At the ML-r²SCAN with HSE06's shift level, amorphous Ca88Fe12 oxide (remark: a learned potential made the glass; this method failed a lab check) shows an estimated Tauc gap of 4.16 eV.
According to ML-r²SCAN with HSE06's shift, a-Te60Ga17Zn16Sb7 (remark: a learned potential made the glass; this method failed a lab check) has an estimated Tauc gap of 0.84 eV.
According to ML-r²SCAN with HSE06's shift, a-Sb43Se36Ge21 (remark: a learned potential made the glass; this method failed a lab check) has an estimated Tauc gap of 0.47 eV.
At the ML-r²SCAN with HSE06's shift level, amorphous Ta2O5-doped MgO (18.3 mol% Ta2O5) (remark: a learned potential made the glass; this method failed a lab check) shows an estimated Tauc gap of 5.05 eV.
At the ML-r²SCAN with HSE06's shift level, a-Sr59S21Se20 (remark: a learned potential made the glass; this method failed a lab check) shows an estimated Tauc gap of 2.38 eV.
At the ML-r²SCAN with HSE06's shift level, a-ZnO-B2O3-Al2O3 (19.7 mol% B2O3 and 11.8 mol% Al2O3, balance ZnO) (remark: a learned potential made the glass; this method failed a lab check) shows an estimated Tauc gap of 3.82 eV.
According to ML-r²SCAN with HSE06's shift, a-Te41Y35Ta15S9 (remark: a learned potential made the glass; this method failed a lab check) has an estimated Tauc gap of 2.00 eV.
At the ML-r²SCAN with HSE06's shift level, a-As39Se33Sb28 (remark: a learned potential made the glass; this method failed a lab check) shows an estimated Tauc gap of 0.82 eV.
According to ML-r²SCAN with HSE06's shift, a-Ta2O5-TiO2-Sc2O3 (31.9 mol% TiO2 and 4.2 mol% Sc2O3, balance Ta2O5) (remark: a learned potential made the glass; this method failed a lab check) has an estimated Tauc gap of 4.44 eV.
At the ML-r²SCAN with HSE06's shift level, a-B2O3-ZnO-CaO-Al2O3 (27.7 mol% ZnO, 26.3 mol% CaO and 10.2 mol% Al2O3, balance B2O3) (remark: a learned potential made the glass; this method failed a lab check) shows an estimated Tauc gap of 5.29 eV.
At the ML-r²SCAN with HSE06's shift level, a-Si0.76Ti0.15K0.09O0.8N0.71 (remark: a learned potential made the glass; this method failed a lab check) shows an estimated Tauc gap of 3.50 eV.
According to ML-r²SCAN with HSE06's shift, a-SiO2-Al2O3-MgO-B2O3 (30.4 mol% MgO, 17.1 mol% Al2O3 and 9.5 mol% B2O3, balance SiO2) (remark: a learned potential made the glass; this method failed a lab check) has an estimated Tauc gap of 6.21 eV.
According to ML-r²SCAN with HSE06's shift, a-Si0.65Y0.35O1.28N0.36 (remark: a learned potential made the glass; this method failed a lab check) has an estimated Tauc gap of 5.13 eV.
According to ML-r²SCAN with HSE06's shift, a-Ta2O5-ZrO2 (36.1 mol% ZrO2, balance Ta2O5) (remark: a learned potential made the glass; this method failed a lab check) has an estimated Tauc gap of 4.70 eV.
According to ML-r²SCAN with HSE06's shift, a-ZrO2-TiO2-HfO2-Al2O3 (27.9 mol% TiO2, 23.5 mol% HfO2 and 11.7 mol% Al2O3, balance ZrO2) (remark: a learned potential made the glass; this method failed a lab check) has an estimated Tauc gap of 4.39 eV.
At the ML-r²SCAN with HSE06's shift level, a-SiO2-ZnO-P2O5 (22 mol% ZnO and 4.7 mol% P2O5, balance SiO2) (remark: a learned potential made the glass; this method failed a lab check) shows an estimated Tauc gap of 5.33 eV.